Surrogate-model predictions

At the ML-estimated HSE06 level, the La_Zr-Re_Hf complex in Hf0.5Zr0.5O2 in hafnia's polar orthorhombic form, with Hf and Zr in alternate (001) planes (remark: shallow levels aren't counted) shows a E(+2/+1) − E_VBM of 2.5 eV. According to estimated HSE06, the nearest-neighbour configuration of F substituting for O and an interstitial C atom in monoclinic ZrO2 (remark: shallow levels aren't counted) has a transition level above valence band (+5/+2) of 2.59 eV. According to ML-estimated HSE06, a tin atom occupying a carbon lattice site neighboring a vanadium atom occupying a carbon lattice site in 4H-silicon carbide (remark: shallow levels aren't counted) has a transition level ε(+1/0) measured from the VBM of 1.95 eV. At the estimated HSE06 level, the nearest-neighbour pair of C substituting for O and an extra Be atom between lattice sites in HfO2 (Pca21) (remark: shallow levels aren't counted) shows a (+2/0) level measured from the valence band maximum of 2.54 eV.